Machine-learning estimates for real and hypothetical materials.

[ML-r²SCAN] Sr5GeSi2 [I4/mcm]: Drude plasma energy ħΩ_p = 0.9 eV
[ML-r²SCAN+rVV10] bilayer TiVSe4 (remark: this method failed a lab check): work of separation W_sep = 0.35 J/m^2
[ML-r²SCAN+rVV10] monoclinic Mg15Cs2F32 [C2/m]: shear modulus G = 35 GPa
[ML-r²SCAN+rVV10] bcc Na(100) grown on hexagonal Ru(0001) (remark: this method failed a lab check): W_sep = 1.5 J/m^2